Estimates for ideal, clean interfaces

We ran ML-predicted r2SCAN+rVV10 on NaInSe2 (10-14) on top of WS2 (0001) and found that its work of separation is 0.28 J m-2.
When V2AlC (0001) on top of LaYO3 (110) is calculated with ML-predicted r2SCAN+rVV10 (remark: this method failed a lab check: work of separation), the work of separation is 2.06 J m-2.